Learned estimates of DFT results for real and hypothetical materials:

Q: What does ML-r²SCAN shifted to the HSE06 gap with spin–orbit coupling give for Rb₂CaBr₂Cl₂ (Ama2, #40)?
A: The photon energy hν at the 10 per micron onset of direct absorption is 6.43 eV.